Surrogate-model predictions

P63/mmc Os(0001) on Pm-3m CsPbF3(110); ML-predicted r²SCAN+rVV10 (remark: this method failed a lab check: work of separation); work of separation per unit area 0.92 J m-2